{"formula": "Zr2ZnAs4Pd2", "sg": "P3m1", "xc": "ML-r2SCAN", "Drude plasma energy ħΩ_p [eV]": 3.56}